We used a machine-learned model to estimate what the named method would give for every value below; these are not calculations or measurements. Some random noise has been added.

ML-estimated r²SCAN puts the interface segregation energy for an interstitial H atom at the CaGe/germanium(100) interface (remark: an idealized interface) at about -2.1 eV.
For the interstitial trapping energy (energy before capture minus energy after, neutral charge states throughout) of the H_i defect attached to a vacancy with three Mg on neighbouring lattice sites in diamond-cubic Ge (Fd3̄m), ML-estimated HSE06 yields 2.4 eV.
ML-estimated HSE06 puts the pair binding energy (neutral pair from neutral constituents, energy released on pairing) for the W_i–Pt_i center in cubic calcium difluoride (Fm-3m) at 2.4 eV.
When the O_Ge–Niᵢ center in α-Ge is treated with ML-estimated HSE06, the E_bind for neutral pair from neutral constituents (energy released on pairing) is about 1.72 eV.
In the case of the vacancy-centred C3V cluster in α-germanium after capturing one W atom in an interstitial position (remark: all defects neutral), the interstitial trapping energy from ML-estimated HSE06 is 5.6 eV.
Question: For a vacancy with two Sn and two P on neighbouring lattice sites in diamond-cubic Ge (Fd-3m), what is the total binding energy (fully separated minus clustered, neutral charge states throughout) in ML-estimated HSE06? Answer: about 3.65 eV.
